Surrogate-model predictions

| Crystal | Method | Remark | Result |
|---|---|---|---|
| TaRu(111) [P4/mmm] on a PrMg(110) [Pm-3m] substrate | ML-predicted r2SCAN+rVV10 | - | work per unit area to separate the interface into two free surfaces 3.34 J m⁻² |
| Bi(0001) [R-3m] on a V3Sb(111) [Pm-3n] substrate | ML-predicted r2SCAN+rVV10 | - | work per unit area to separate the interface into two free surfaces 1.99 J m⁻² |
| P4/nmm ZrSiS(001) on Im-3m Fe(100) | ML-predicted r2SCAN+rVV10 | - | work per unit area to separate the interface into two free surfaces 1.8 J m⁻² |
| GaN(11−20) (wurtzite type) covered by Zn(0001) | ML-predicted r2SCAN+rVV10 | this method failed its lab check | reversible work per unit area to separate the interface into two free surfaces 1.31 J m⁻² |
| NiB(010) [Cmcm] on a NaInSe2(10-14) [R-3m] substrate | ML-predicted r2SCAN+rVV10 | this method failed a lab check: work of separation | work per unit area to separate the interface into two free surfaces 0.74 J m⁻² |
| Ca(110) [Fm-3m] on a ThNi2(0001) [P6/mmm] substrate | ML-predicted r2SCAN+rVV10 | - | work per unit area to separate the interface into two free surfaces 2.82 J m⁻² |
| CuAu(101) [P4/mmm] on a Cu2CdGeTe4(110) [I-42m] substrate | ML-predicted r2SCAN+rVV10 | this method failed a lab check: work of separation | work per unit area to separate the interface into two free surfaces 1.12 J m⁻² |
| VTc(110) [Pm-3m] on a HoTe(100) [Fm-3m] substrate | ML-predicted r2SCAN+rVV10 | - | work per unit area to separate the interface into two free surfaces 2.36 J m⁻² |